A fitted model's guesses for materials that may not exist (not simulated directly):

We ran ML-r²SCAN on monoclinic Al4Fe6Ni18Pt3Rh (space group Pm) and found that its plasma frequency is 3.92 eV.
We ran ML-r²SCAN on monoclinic GdSb3O9 (space group C2/m) (at a temperature of 300 K) and found that its isotopically pure lattice thermal conductivity is 8.7 W/(m K).
When amorphous Ta59B35P6 oxide is calculated with ML-r2SCAN+rVV10 (remark: a learned potential made the glass), the formation energy is -2.82 eV/atom.
When orthorhombic Ba2GaAsTe5 (space group Pnma) is calculated with ML-r2SCAN+rVV10, the mean electron effective mass is 0.44 m_e.
When Ba(110) bonded to B-type pentoxide-structured Ta2O5(110) is calculated with ML-r2SCAN+rVV10 with HSE06 band edges, the electron barrier is 0.51 eV.
We ran ML-r²SCAN on monoclinic Li2ScHfN3 (lithium scandium hafnium nitride) (space group P21/m) and found that its mean electron effective mass is 0.52 m_e.
When a Ni3Si contact to BeTe(001) is calculated with ML-r²SCAN, the interface energy is 1.52 J/m².
When the (001) face of tetragonal AgCd2BiTe4 (silver cadmium bismuth telluride) (space group I-42m) (from the bulk band edges) is calculated with ML-HSE06, the ionization energy is 5.38 eV.
When orthorhombic Ga3O3N (space group Imm2) is calculated with ML-HSE06, the electronic permittivity is 3.89.
When triclinic Ba2UVPO10 (space group P-1) (at a temperature of 300 K) is calculated with ML-r²SCAN, the isotopically pure lattice thermal conductivity is 1.17 W/(m K).
We ran ML-r2SCAN+rVV10 on amorphous Ge30In17Se53 (remark: a learned potential made the glass) and found that its Young's modulus is 31.5 GPa.
We ran ML-r2SCAN+rVV10 on hexagonal Ti9SiTc9Ge2P6 (space group P-62m) and found that its bulk modulus is 231 GPa.